Machine-learning estimates, not calculations

Crystal	Functional	Work of separation [J/m²]
Li2ZrF6(10-10) covered by ScAlN2(110) [wurtzite (10-10)]	ML-predicted r2SCAN+rVV10	1.24